These calculated values have been blurred a little, so none is exact

zinc-blende SZn, S vacancy defect paired with Cl on the S site | approximate HSE06 (remark: the host may rearrange around Cl_S–v_S(0)) | (0/+) defect level above the top of the valence band 3.01 eV
zinc-blende AsGa [F4̄3m, #216], Ga vacancy defect paired with Si on the As site | approximate HSE06 (remark: Si_As–v_Ga can rearrange into a lower defect) | (3−/2−) defect level above the top of the valence band 0.82 eV
wurtzite GaN [P6₃mc, #186], N self-interstitial paired with Al on the Ga site | approximate HSE06 | (−/0) defect level above the top of the valence band 2.47 eV
zircon-type HfO₄Si, Ti on the Hf site | approximate HSE06 | (0/+) defect level above the top of the valence band 0.1 eV
monoclinic HfO₂ [P2₁/c, #14], O vacancy defect paired with Ba on the Hf site | approximate HSE06 (remark: the host may rearrange around Ba_Hf–v_O(+2); a lower state of Ba_Hf–v_O(+2) may be missing) | (0/2+) defect level above the top of the valence band 0.95 eV
alpha-Al₂O₃, Ga on the Al site paired with Ca on the Al site | approximate HSE06 | (−/0) defect level above the top of the valence band 1.02 eV
GaInO₄Zn [P2/m, #10], In vacancy defect paired with a Zn-on-Ga antisite, alloy with ordered site occupancy | approximate HSE06 (remark: Zn_Ga–v_In(+1) can rearrange into a lower defect; the host may rearrange around Zn_Ga–v_In(+1); a lower state of Zn_Ga–v_In(+1) may be missing; Zn_Ga–v_In(0) can rearrange into a lower defect; the host may rearrange around Zn_Ga–v_In(0); Zn_Ga–v_In can rearrange into a lower defect) | (0/+) defect level above the top of the valence band 0.51 eV
4H-CSi, C vacancy defect paired with Al on the Si site | approximate HSE06 | (−/0) defect level above the top of the valence band 2.45 eV
cubic O₃Y₂, Zr on the Y site paired with Ge on the Y site | approximate HSE06 | (0/2+) defect level above the top of the valence band 3.02 eV
monoclinic Ga₂O₃, Ca on the Ga site paired with Al on the Ga site | approximate HSE06 | (0/+) defect level above the top of the valence band -0.17 eV
diamond cubic Si, Sn substitutional paired with a S substitutional | approximate HSE06 | (0/+) defect level above the top of the valence band 0.81 eV
C [Fd3̄m, #227], P substitutional paired with an Al substitutional | approximate HSE06 | (2−/0) defect level above the top of the valence band 5.36 eV
wurtzite AlN [P63mc], Si on Al's site next to Ti on Al's site | approximate HSE06 | (+/2+) defect level above the top of the valence band 2.84 eV
CuAu-type In₀.₅Ga₀.₅As, H interstitial paired with S on the As site, alloy with ordered site occupancy | approximate HSE06 | (0/2+) defect level above the top of the valence band -0.12 eV
ordered Hf₀.₅Zr₀.₅O₂ [Pc, #7], Sc on the Hf site paired with La on the Zr site, alloy with ordered site occupancy | approximate HSE06 | (2−/0) defect level above the top of the valence band 1.41 eV
cubic InP [F4̄3m, #216], In vacancy defect paired with N on the P site | approximate HSE06 (remark: N_P–v_In(+1) can rearrange into a lower defect; the host may rearrange around N_P–v_In(+1); N_P–v_In can rearrange into a lower defect) | (2−/+) defect level above the top of the valence band 0.58 eV